Q: What does ML-r2SCAN give for (P,Sm)O_x-inserted amorphous SiO2/HfO2 (inserted cations: 75% P, 25% Sm) (remark: a learned potential made the glass; this method failed a lab check; the HfO2 is largely crystalline)?
A: The threshold voltage shift is -0.457 V.

Task: estimate the ML-r2SCAN result for amorphous Ta25Sn9Se31S35 (remark: a learned potential made the glass).
Answer: total dielectric constant (electronic + ionic) 18.2